Estimated by a model fitted to DFT

HfO2 [Pca21], nearest-neighbor pair of a vacant Hf site and Cu replacing a Hf atom
functional: surrogate HSE06
remark: shallow levels aren't counted
-3/-5 level relative to the VBM: 2.33 eV